Neural-network predictions for materials that may not exist:

[ML-r²SCAN] In₇S₁₀ [R32]: effective LO phonon energy ħω_LO = 25 meV